# Predictions of a model fitted to DFT for possibly hypothetical materials

[ML-r2SCAN+rVV10] orthorhombic Cu3Al(100)/tetragonal CuGaS2(101): shortest nearest-neighbor distance across the interface = 2.25 Å
[ML-r2SCAN+rVV10] cubic Mg2Sn(111)/orthorhombic Cu3Al(001), fit 3: shortest nearest-neighbor distance across the interface = 2.51 Å
[ML-r2SCAN+rVV10] Fm-3m Yb(110) on F-43m AlP(110): shortest nearest-neighbor distance across the interface = 2.79 Å
[ML-r2SCAN+rVV10] monoclinic NbSb2(20-1)/tetragonal HgCdTe2(001) [zincblende (100)]: shortest nearest-neighbor distance across the interface = 2.91 Å
[ML-r2SCAN+rVV10] cubic CaS(100)/cubic AlSb(110): shortest nearest-neighbor distance across the interface = 2.39 Å
[ML-r2SCAN+rVV10] Pa-3 MgSe2(110) on Fm-3m RaF2(110): shortest nearest-neighbor distance across the interface = 1.91 Å
[ML-r2SCAN+rVV10] orthorhombic AlGaN2(100) [wurtzite (11-20)]/orthorhombic Ca3SiO(100): shortest nearest-neighbor distance across the interface = 2.22 Å
[ML-r2SCAN+rVV10] orthorhombic Ag3Sn(100)/cubic HoRh(110): shortest nearest-neighbor distance across the interface = 2.71 Å
[ML-r2SCAN+rVV10] orthorhombic CaBr2(100)/orthorhombic NdRhO3(100): shortest nearest-neighbor distance across the interface = 2.21 Å
[ML-r2SCAN+rVV10] tetragonal Y2BiO2(001)/rhombohedral RbLaO2(10-14): shortest nearest-neighbor distance across the interface = 2.24 Å
[ML-r2SCAN+rVV10] Ccce AuSn4(010) on F-43m NbRuSb(100), fit 2: shortest nearest-neighbor distance across the interface = 2.69 Å
[ML-r2SCAN+rVV10] orthorhombic Ba3GeO(010)/cubic PrN(100): shortest nearest-neighbor distance across the interface = 2.34 Å
[ML-r2SCAN+rVV10] tetragonal TaNi2(001)/cubic NiMnSb(100): shortest nearest-neighbor distance across the interface = 2.28 Å
[ML-r2SCAN+rVV10] orthorhombic NiGe(001)/monoclinic ZrO2(11-1): shortest nearest-neighbor distance across the interface = 1.86 Å
[ML-r2SCAN+rVV10] cubic CoSi2(111)/monoclinic Li3TaO4(001), fit 2: shortest nearest-neighbor distance across the interface = 1.72 Å
[ML-r2SCAN+rVV10] hexagonal InN(10-10)/hexagonal WSe2(0001): shortest nearest-neighbor distance across the interface = 3.00 Å
[ML-r2SCAN+rVV10] cubic MgS(100)/monoclinic PbTi3O7(101): shortest nearest-neighbor distance across the interface = 1.98 Å
[ML-r2SCAN+rVV10] cubic Au(110)/hexagonal AlN(11-20): shortest nearest-neighbor distance across the interface = 2.21 Å
[ML-r2SCAN+rVV10] P-4m2 HgCdTe2(001) [zincblende (100)] on Pnnm PtO2(100), fit 2: shortest nearest-neighbor distance across the interface = 2.15 Å
[ML-r2SCAN+rVV10] Fm-3m Au(110) on Pnma CaZrO3(010): shortest nearest-neighbor distance across the interface = 2.22 Å
[ML-r2SCAN+rVV10] cubic LaCd(110)/monoclinic In2Si2O7(110): shortest nearest-neighbor distance across the interface = 2.31 Å
[ML-r2SCAN+rVV10] Pm-3m HoMg(110) on P63mc ZnO(11-20): shortest nearest-neighbor distance across the interface = 2.02 Å
[ML-r2SCAN+rVV10] I4/mcm Hf2Ge(211) on C2/m In2Si2O7(010): shortest nearest-neighbor distance across the interface = 2.02 Å
[ML-r2SCAN+rVV10] Cmcm V2B3(010) on P21212 As2SO6(001): shortest nearest-neighbor distance across the interface = 1.88 Å